Surrogate-model predictions

[ML-predicted HSE06] baddeleyite-type hafnium(IV) oxide, Cr interstitial next to the Be interstitial (remark: shallow levels aren't counted): (-/2-) level's depth below the conduction band minimum = 0.28 eV